Crystal	Theory	Result
NaBr (100) (Fm-3m)/MgS (100) (Fm-3m) interface	ML-r2SCAN+rVV10 with HSE06 band edges	valence band offset of NaBr with respect to MgS -1.25 eV
CaHI (001) (P4/nmm)/GaS (0001) (P6<sub>3</sub>/mmc) interface	ML-r2SCAN+rVV10 with HSE06 band edges	valence band offset of CaHI with respect to GaS -0.59 eV